Machine-learning estimates, not calculations

The Be-H pair (Be_i–H_i) in m-HfO2 was studied in ML-HSE, where its pairing energy (Fermi energy at the conduction band edge, energy released on pairing) equals 0.03 eV.